A fitted model's guesses for known or invented materials (not first-principles results).

Calculations on Gd4Lu10Al6Fe10O45 (P212121) with ML-r2SCAN+U yield a predicted electronic band gap of 2.34 eV.

With ML-DFT-r2SCAN, we obtain for amorphous 43.6ZnO-21.2B2O3-35.2MgO (mol%) (remark: a learned potential made the glass) a low-frequency dielectric constant of 8.7.

With ML-DFT-r2SCAN, we obtain for the Ti2Pd3–Si (111) interface, with Ga segregation an interfacial energy γ of -0.01 J/m^2.

With ML-HSE06 with spin–orbit coupling, we obtain for Si0.8125Ge0.1875/Si0.1875Ge0.8125 on Si(001) (remark: this method failed a lab check) a conduction band lineup (Si0.1875Ge0.8125 measured from Si0.8125Ge0.1875) of 0.24 eV.

With ML-r2SCAN with HSE06 band edges, we obtain for the point defect Tl(Pb) in PbNaB5O9 (No. 14) (at the defect's most favorable μ limit) (remark: further charges may be stable) a midgap formation energy of 0.19 eV.

With ML-r2SCAN+rVV10 with HSE06 band edges, we obtain for Fd-3m ZrW2(100) on Pm-3m SrTiO3(100) (remark: this method failed a lab check) an electron injection barrier of 0.25 eV.

Calculations on Ir4NiHg15O24 (No. 3) with ML-r2SCAN+U yield a predicted electronic band gap of 0.14 eV.

With ML-r2SCAN with HSE06 band edges, we obtain for the point defect Co(B) in BAs (boron arsenide) (No. 186) (remark: further charges may be stable) a (-/0) thermodynamic transition level above the valence band edge of 0.63 eV.

Calculations on interstitial potassium (K(i)) diffusion in SrKB5O9 (No. 14) (ion charge: 2, path: the easiest) with ML-r2SCAN on a learned potential's paths yield a migration barrier of 0.80 eV.

With ML-r2SCAN+rVV10, we obtain for MnZn7Mg24Te32 (No. 215) a heat of formation of -0.89 eV per atom.

Calculations on Cu4Co3GaO8 (R-3m) with ML-r2SCAN+U yield a heat of formation of -1.18 eV per atom.

Calculations on the Bi0.5La0.5ScO3/KSb0.5Ta0.5O3 interface on SrHf0.25Ti0.75O3(001) with an ML model of a dielectric-dependent hybrid with spin–orbit coupling (remark: this method failed a lab check) yield a conduction band lineup (KTa0.5Sb0.5O3 measured from La0.5Bi0.5ScO3) of -0.02 eV.

Calculations on I4/mmm Sr2TiO4 (001) grown on P42/nmc ZrO2 (001) with ML-r2SCAN+rVV10 (remark: this method failed a lab check) yield a work of separation of 1.06 J/m^2.

With ML-DFT-r2SCAN, we obtain for ScAgP2O7 (No. 5) a mean linear CTE at room temperature of 4.0 ppm/°C.

Calculations on As on S's site in BiCuPtS3 (P212121) with ML-r2SCAN with HSE06 band edges (remark: further charges may be stable) yield a (-/0) thermodynamic transition level above the valence band edge of 0.09 eV.

Calculations on Mg as a dilute alloying solute in Mn (manganese) (No. 229) with ML-DFT-r2SCAN yield a heat of solution ΔH_sol from the pure element of 0.43 eV.